# A fitted model's guesses (not calculations)

amorphous Hf–La–Ge–O (26.9 at.% Hf, 4.4 at.% La, 2.7 at.% Ge and 65.9 at.% O) by ML-r²SCAN+rVV10 (remark: a learned potential made the glass) → elastic modulus 130 GPa
amorphous Ge25P36Se39 (at.%) by ML-r²SCAN+rVV10 (remark: a learned potential made the glass) → elastic modulus 25.1 GPa
amorphous Sn73Si20Co7 oxynitride with 34% N by ML-r²SCAN+rVV10 (remark: a learned potential made the glass) → elastic modulus 111 GPa
amorphous Ca71Mg16Ti13 (at.%) by ML-DFT (r2SCAN) (remark: a learned potential made the glass; the modulus is about 15% above a fully relaxed glass's) → elastic modulus 19.8 GPa
amorphous Si0.54Zn0.46O0.99N0.366 by ML-r²SCAN+rVV10 (remark: a learned potential made the glass) → elastic modulus 104 GPa
amorphous Si0.53Mg0.47O1.151N0.253 by ML-r²SCAN+rVV10 (remark: a learned potential made the glass) → elastic modulus 117 GPa
amorphous (GeO2)0.81(Sc2O3)0.19 by ML-r²SCAN+rVV10 (remark: a learned potential made the glass) → elastic modulus 80 GPa
amorphous B0.94Hf0.06O0.612N0.612 by ML-r²SCAN+rVV10 (remark: a learned potential made the glass) → elastic modulus 92 GPa
amorphous (SiO2)0.582(B2O3)0.177(Al2O3)0.135(P2O5)0.106 by ML-r²SCAN+rVV10 (remark: a learned potential made the glass) → elastic modulus 55 GPa
amorphous Fe53Co18Sn17Si12 (at.%) by ML-DFT (r2SCAN) (remark: a learned potential made the glass; the modulus is about 15% above a fully relaxed glass's) → elastic modulus 117 GPa
amorphous Cu60Zr40 oxide by ML-r²SCAN+rVV10 (remark: a learned potential made the glass) → elastic modulus 104 GPa
amorphous Hf0.86P0.14O0.312N1.172 by ML-r²SCAN+rVV10 (remark: a learned potential made the glass) → elastic modulus 169 GPa